Learned estimates of DFT results for real and hypothetical materials (not simulated directly)

Formula	Symmetry	Case	Method	EA [eV]
Zn6Sn5Sb12	I-43m	(100) surface plane, from the bulk band edges	ML-HSE06	4.2